Li2PuO2(YO3) in Cmcm by ML-r2SCAN+U and HSE06 -> ε∞ 4.01
BaMo₂O₈Ra in R3̄, no. 148, (0001) face, from the bulk band edges by ML-HSE -> valence band maximum below the vacuum level 6.69 eV